Estimated by a model fitted to DFT

[ML-estimated HSE06] wurtzite GaN, Cu on Ga's site next to Si on Ga's site (remark: shallow levels aren't counted): charge transition level (+1/0) below the conduction band minimum = 2.92 eV